Estimates for ideal, clean interfaces

[ML-estimated r²SCAN+rVV10] I4/m Ti4O5(001) on F-43m BAs(100) (remark: this method failed a lab check: work of separation): interfacial work of separation = 2.24 J/m²
[ML-estimated r²SCAN+rVV10] P-3m1 MgCl2(0001) on Cmcm Al2TiO5(010): interfacial work of separation = 0.25 J/m²
[ML-estimated r²SCAN+rVV10] cubic AgCl (100) on cubic SnF3 (100): interfacial work of separation = 0.32 J/m²
[ML-estimated r²SCAN+rVV10] monoclinic ZrTe3 (001) on orthorhombic SrRuO3 (010): interfacial work of separation = 0.94 J/m²
[ML-estimated r²SCAN+rVV10] cubic Li (110) on orthorhombic Mo2C (010): interfacial work of separation = 2.66 J/m²
[ML-estimated r²SCAN+rVV10] P63/mmc Ta2GaC(0001) on P63/mmc La(0001): interfacial work of separation = 3.22 J/m²
[ML-estimated r²SCAN+rVV10] cubic K (110) on rhombohedral Y2C (0001): interfacial work of separation = 0.66 J/m²
[ML-estimated r²SCAN+rVV10] rhombohedral Ni3S2 (10-11) on rhombohedral Ba2NF (0001) (remark: this method failed a lab check: work of separation): interfacial work of separation = 0.76 J/m²
[ML-estimated r²SCAN+rVV10] trigonal Sc2C (01-11) on hexagonal Hf (10-10): interfacial work of separation = 2.8 J/m²
[ML-estimated r²SCAN+rVV10] cubic Na (110) on hexagonal ZrTe (11-20): interfacial work of separation = 0.68 J/m²
[ML-estimated r²SCAN+rVV10] P63/mmc Ta2AlC(0001) on Pnma LaGaO3(100) (remark: this method failed a lab check: work of separation): interfacial work of separation = 2.97 J/m²
[ML-estimated r²SCAN+rVV10] orthorhombic LaCrO3 (001) on orthorhombic NaMgF3 (001): interfacial work of separation = 2.1 J/m²